Approximate values from a learned model for materials that may not exist (not first-principles results)

| Compound | Space group | Case | Method | Remark | Result |
|---|---|---|---|---|---|
| non-crystalline gallium-antimony-selenium (19 at.% Ga, 19 at.% Sb and 62 at.% Se) | - | - | ML-r2SCAN with HSE06's shift | a learned potential made the glass; this method failed a lab check | estimated Eg (Tauc) 1.54 eV |
| As₂BCs₂Na(010) surface | No. 72 | - | ML-r2SCAN+rVV10 | - | valence band maximum below the vacuum level 1.71 eV |
| ClF₂Pr | No. 11 | - | ML-DFT (r2SCAN) | - | bulk elastic modulus 72 GPa |
| Ag3NbTe4 | P-43m | interstitial Ag | ML-DD-RSH-CAM | further charges may be stable | donor level (+1/0) above Ev 1.31 eV |